Machine-learning estimates (not simulated directly):

| Crystal | Theory | Remark | Separation work [J/m^2] |
|---|---|---|---|
| Pb (111)/Li2SiO3 (100) | ML-r²SCAN+rVV10 | this method failed a lab check | 0.30 |
| Cu (111)/ScN (001) | ML-r²SCAN+rVV10 | this method failed a lab check | 1.56 |
| Ta (110)/YF3 (010) | ML-r²SCAN+rVV10 | this method failed a lab check | 0.66 |
| Sb(0001) on TiN(001) (rock salt structure) | ML-r²SCAN+rVV10 | this method failed a lab check | 0.75 |
| Pt (001)/W-terminated W2B (001) | ML-r²SCAN+rVV10 | this method failed a lab check | 6.17 |
| Ta (110)/OsB2 (110) | ML-r²SCAN+rVV10 | this method failed a lab check | 5.23 |
| Mo(110) on B-ended TiB2(0001) (aluminium diboride structure) | ML-r²SCAN+rVV10 | this method failed a lab check | 6.16 |
| Ru (0001)/β-gallia-structured Ga2O3 (010) | ML-r²SCAN+rVV10 | this method failed a lab check | 2.42 |